# Predictions of a model fitted to DFT for real and hypothetical materials (not calculations)

Q: What does ML-r²SCAN with HSE06's shift give for amorphous aluminum tantalum oxynitride (Ta/(Al+Ta) = 0.29, N/(N+O) = 0.17) (remark: a learned potential made the glass; this method failed a lab check)?
A: The estimated Tauc gap is 4.21 eV.

Task: estimate the ML-r²SCAN with HSE06's shift result for amorphous lanthanum silicon boron hafnium oxynitride (Si/(La+Si+B+Hf) = 0.28, B/(La+Si+B+Hf) = 0.22, Hf/(La+Si+B+Hf) = 0.18, N/(N+O) = 0.5) (remark: a learned potential made the glass; this method failed a lab check).
Answer: estimated Tauc gap 3.83 eV

Q: What does ML-r²SCAN with HSE06's shift give for amorphous Ge26Hf26Te48 (remark: a learned potential made the glass; this method failed a lab check)?
A: The estimated Tauc gap is 1.23 eV.

Q: What does ML-r²SCAN with HSE06's shift give for amorphous Te42In25Sn17W16 oxide (remark: a learned potential made the glass; this method failed a lab check)?
A: The estimated Tauc gap is 3.64 eV.

Q: What does ML-r²SCAN with HSE06's shift give for amorphous Ga$_{0.58}$Ge$_{0.31}$Zr$_{0.06}$La$_{0.05}$O$_{1.68}$ (remark: a learned potential made the glass; this method failed a lab check)?
A: The estimated Tauc gap is 4.06 eV.

Q: What does ML-r²SCAN with HSE06's shift give for amorphous Ge55Te45 oxide (remark: a learned potential made the glass; this method failed a lab check)?
A: The estimated Tauc gap is 3.97 eV.

Task: estimate the ML-r²SCAN with HSE06's shift result for amorphous Te$_{0.49}$Hf$_{0.36}$Mg$_{0.15}$O$_{1.85}$ (remark: a learned potential made the glass; this method failed a lab check).
Answer: estimated Tauc gap 3.90 eV

Q: What does ML-r²SCAN with HSE06's shift give for amorphous Ti45Hf28Y27 oxide (remark: a learned potential made the glass; this method failed a lab check)?
A: The estimated Tauc gap is 4.33 eV.

Task: estimate the ML-r²SCAN with HSE06's shift result for amorphous indium boron oxynitride (B/(In+B) = 0.43, N/(N+O) = 0.37) (remark: a learned potential made the glass; this method failed a lab check).
Answer: estimated Tauc gap 2.61 eV

Q: What does ML-r²SCAN with HSE06's shift give for amorphous Ti61Al29La10 oxide (remark: a learned potential made the glass; this method failed a lab check)?
A: The estimated Tauc gap is 4.20 eV.

Task: estimate the ML-r²SCAN with HSE06's shift result for amorphous Si44Sb10Sn25S21 (remark: a learned potential made the glass; this method failed a lab check).
Answer: estimated Tauc gap 0.62 eV

Task: estimate the ML-r²SCAN with HSE06's shift result for amorphous aluminum hafnium yttrium oxynitride (Hf/(Al+Hf+Y) = 0.29, Y/(Al+Hf+Y) = 0.18, N/(N+O) = 0.5) (remark: a learned potential made the glass; this method failed a lab check).
Answer: estimated Tauc gap 3.77 eV

Q: What does ML-r²SCAN with HSE06's shift give for amorphous W$_{0.43}$Si$_{0.22}$Sc$_{0.2}$Nb$_{0.15}$O$_{2.41}$ (remark: a learned potential made the glass; this method failed a lab check)?
A: The estimated Tauc gap is 4.31 eV.

Task: estimate the ML-r²SCAN with HSE06's shift result for amorphous Sr$_{0.52}$Ga$_{0.21}$Se$_{0.27}$ (remark: a learned potential made the glass; this method failed a lab check).
Answer: estimated Tauc gap 1.94 eV

Task: estimate the ML-r²SCAN with HSE06's shift result for amorphous P$_{0.71}$Si$_{0.18}$Mg$_{0.11}$O$_{2.25}$ (remark: a learned potential made the glass; this method failed a lab check).
Answer: estimated Tauc gap 7.50 eV

Task: estimate the ML-r²SCAN with HSE06's shift result for amorphous As$_{0.27}$Te$_{0.6}$Se$_{0.13}$ (remark: a learned potential made the glass; this method failed a lab check).
Answer: estimated Tauc gap 0.70 eV

Task: estimate the ML-r²SCAN with HSE06's shift result for amorphous Si$_{0.16}$As$_{0.27}$Sb$_{0.57}$ (remark: a learned potential made the glass; this method failed a lab check).
Answer: estimated Tauc gap 0.35 eV

Task: estimate the ML-r²SCAN with HSE06's shift result for amorphous hafnium germanium boron oxynitride (Ge/(Hf+Ge+B) = 0.16, B/(Hf+Ge+B) = 0.09, N/(N+O) = 0.6) (remark: a learned potential made the glass; this method failed a lab check).
Answer: estimated Tauc gap 3.18 eV

Task: estimate the ML-r²SCAN with HSE06's shift result for amorphous Si56Ba27La9Cu8 oxynitride with 31% N (remark: a learned potential made the glass; this method failed a lab check).
Answer: estimated Tauc gap 4.22 eV

Q: What does ML-r²SCAN with HSE06's shift give for amorphous Ta$_{0.52}$Al$_{0.35}$Nb$_{0.13}$O$_{2.15}$ (remark: a learned potential made the glass; this method failed a lab check)?
A: The estimated Tauc gap is 4.57 eV.

Task: estimate the ML-r²SCAN with HSE06's shift result for amorphous Al$_{0.69}$Ti$_{0.24}$Nb$_{0.07}$O$_{1.69}$ (remark: a learned potential made the glass; this method failed a lab check).
Answer: estimated Tauc gap 4.30 eV

Task: estimate the ML-r²SCAN with HSE06's shift result for amorphous Sn$_{0.8}$P$_{0.16}$Y$_{0.04}$O$_{2.06}$ (remark: a learned potential made the glass; this method failed a lab check).
Answer: estimated Tauc gap 2.74 eV

Q: What does ML-r²SCAN with HSE06's shift give for amorphous Zr$_{0.66}$Al$_{0.22}$Si$_{0.12}$O$_{1.89}$ (remark: a learned potential made the glass; this method failed a lab check)?
A: The estimated Tauc gap is 5.30 eV.

Task: estimate the ML-r²SCAN with HSE06's shift result for amorphous W$_{0.83}$Ba$_{0.17}$O$_{2.66}$ (remark: a learned potential made the glass; this method failed a lab check).
Answer: estimated Tauc gap 4.19 eV

Task: estimate the ML-r²SCAN with HSE06's shift result for amorphous Ge$_{0.03}$Si$_{0.06}$S$_{0.91}$ (remark: a learned potential made the glass; this method failed a lab check).
Answer: estimated Tauc gap 2.45 eV

Q: What does ML-r²SCAN with HSE06's shift give for amorphous tantalum lanthanum silicon aluminum oxynitride (La/(Ta+La+Si+Al) = 0.18, Si/(Ta+La+Si+Al) = 0.09, Al/(Ta+La+Si+Al) = 0.05, N/(N+O) = 0.5) (remark: a learned potential made the glass; this method failed a lab check)?
A: The estimated Tauc gap is 3.32 eV.

Task: estimate the ML-r²SCAN with HSE06's shift result for amorphous Ge15In42Se43 (remark: a learned potential made the glass; this method failed a lab check).
Answer: estimated Tauc gap 0.54 eV

Q: What does ML-r²SCAN with HSE06's shift give for amorphous Ta$_{0.91}$Al$_{0.09}$O$_{2.41}$ (remark: a learned potential made the glass; this method failed a lab check)?
A: The estimated Tauc gap is 4.71 eV.

Task: estimate the ML-r²SCAN with HSE06's shift result for amorphous In$_{0.17}$Ge$_{0.17}$S$_{0.66}$ (remark: a learned potential made the glass; this method failed a lab check).
Answer: estimated Tauc gap 2.29 eV

Task: estimate the ML-r²SCAN with HSE06's shift result for amorphous Nb45Sr41W9Hf5 oxide (remark: a learned potential made the glass; this method failed a lab check).
Answer: estimated Tauc gap 4.58 eV

Q: What does ML-r²SCAN with HSE06's shift give for amorphous Hf46Al38La16 oxide (remark: a learned potential made the glass; this method failed a lab check)?
A: The estimated Tauc gap is 5.74 eV.

Q: What does ML-r²SCAN with HSE06's shift give for amorphous Ge$_{0.58}$Te$_{0.29}$Se$_{0.13}$ (remark: a learned potential made the glass; this method failed a lab check)?
A: The estimated Tauc gap is 0.39 eV.